Estimates for ideal, clean interfaces

Within surrogate r2SCAN+rVV10, a NiSb(0001)/Ni3S2(10-11) stack is found to have a work of separation (WoS) of 2.4 J/m^2. Within surrogate r2SCAN+rVV10, an IrSi(010)/hexagonal NbN(10-11) stack is found to have a work of separation (WoS) of 3.84 J/m^2. Within surrogate r2SCAN+rVV10, a Na3AgO2(011)/Sr2TiO4(110) stack is found to have a work of separation (WoS) of 1.06 J/m^2. Within surrogate r2SCAN+rVV10, a CuAu3(100)/orthorhombic CaSnO3(010) stack (remark: this method failed a lab check: work of separation) is found to have a work of separation (WoS) of 1.7 J/m^2. Within surrogate r2SCAN+rVV10, an YCo5(11-21)/LiPd(10-11) stack is found to have a work of separation (WoS) of 3.08 J/m^2. Within surrogate r2SCAN+rVV10, a ZrMo2(100)/Bi2Ir2O7(100) stack is found to have a work of separation (WoS) of 5.56 J/m^2. a BaNb4O6(100)/NiAl(110) stack was studied in surrogate r2SCAN+rVV10, where its work of separation (WoS) equals 2.48 J/m^2. Within surrogate r2SCAN+rVV10, a PaAs(100)/AlSb(110) stack (remark: this method failed a lab check: work of separation) is found to have a work of separation (WoS) of 0.83 J/m^2. a PbF2(111)/MnS(100) stack was studied in surrogate r2SCAN+rVV10, where its work of separation (WoS) equals 0.85 J/m^2. Within surrogate r2SCAN+rVV10, an InS(101)/4H SiC(0001)B stack is found to have a work of separation (WoS) of 1.74 J/m^2. an YGe3(010)/VFeSb(100) stack was studied in surrogate r2SCAN+rVV10 (remark: this method failed a lab check: work of separation), where its work of separation (WoS) equals 3.11 J/m^2. Within surrogate r2SCAN+rVV10, a ZrB2(10-11)/Pr(0001) stack is found to have a work of separation (WoS) of 2.75 J/m^2. a film of Hf(0001) on LaPO4(010) (monazite structure) was studied in surrogate r2SCAN+rVV10 (remark: this method failed a lab check: a work of adhesion's change between two substrates), where its interfacial cleavage energy equals 1.03 J/m^2. Within surrogate r2SCAN+rVV10, a Ga(100)/MnS(100) stack (remark: this method failed a lab check: work of separation) is found to have a work of separation (WoS) of 0.67 J/m^2. Within surrogate r2SCAN+rVV10, a PbS(100)/Na3P(0001) stack is found to have a work of separation (WoS) of 0.69 J/m^2. Within surrogate r2SCAN+rVV10, a ZrRu(100)/LaZn5(0001) stack is found to have a work of separation (WoS) of 3.76 J/m^2. Within surrogate r2SCAN+rVV10, a Ta2N(0001)/rhombohedral LaAlO3(0001) stack (remark: this method failed a lab check: work of separation) is found to have a work of separation (WoS) of 1.7 J/m^2. Within surrogate r2SCAN+rVV10, a RuAl(100)/CaO(100) stack (remark: this method failed a lab check: work of separation) is found to have a work of separation (WoS) of 1.74 J/m^2. P-3m1 TiSe2(0001) on Pmmn Ag3Sn(100) was studied in surrogate r2SCAN+rVV10, where its work of separation (WoS) equals 0.73 J/m^2. a PdTe(0001)/WTe2(001) stack was studied in surrogate r2SCAN+rVV10, where its work of separation (WoS) equals 0.88 J/m^2. Fd-3m YPt2(100) on Fm-3m ZrB12(100) was studied in surrogate r2SCAN+rVV10, where its work of separation (WoS) equals 3.89 J/m^2. Within surrogate r2SCAN+rVV10, a Pt2Ge(10-11)/TmIn3(110) stack is found to have a work of separation (WoS) of 3.11 J/m^2. Fm-3m Co2MnGa(110) on I4/mcm Ta2B(001) was studied in surrogate r2SCAN+rVV10, where its work of separation (WoS) equals 4.75 J/m^2. P-3m1 PtSe2(0001) on P-3m1 Ni2In3(0001) was studied in surrogate r2SCAN+rVV10, where its work of separation (WoS) equals 0.76 J/m^2. Within surrogate r2SCAN+rVV10, a MgPd(110)/Pt(111) stack is found to have a work of separation (WoS) of 3.59 J/m^2. I4/mmm Sr4As2O(001) on R-3c RhF3(10-14) was studied in surrogate r2SCAN+rVV10, where its work of separation (WoS) equals 3.12 J/m^2. an Al(111)/ErAuSn(110) stack was studied in surrogate r2SCAN+rVV10 (remark: this method failed a lab check: work of separation), where its work of separation (WoS) equals 1.97 J/m^2. Within surrogate r2SCAN+rVV10, a K(111)/TaO2(100) stack is found to have a work of separation (WoS) of 0.99 J/m^2. Within surrogate r2SCAN+rVV10, a Bi2Ru2O7(100)/TaN(10-11) (P-62m) stack is found to have a work of separation (WoS) of 2.19 J/m^2. Within surrogate r2SCAN+rVV10, a film of CoAl(110) on NbN(110) (rock salt structure) (remark: this method has passed no lab check, and failed one on pairs that react) is found to have an interfacial cleavage energy of 3.35 J/m^2. a PtTe2(0001)/Ti8C5(0001) stack was studied in surrogate r2SCAN+rVV10, where its work of separation (WoS) equals 2.63 J/m^2. a ZnAs2(100)/NaErS2(10-14) stack was studied in surrogate r2SCAN+rVV10, where its work of separation (WoS) equals 0.6 J/m^2.